Machine-learning estimates (not first-principles results):

ML-DFT-r2SCAN run on MnPd5In6 in Pnnm, no. 58 finished: elastic shear modulus = 33 GPa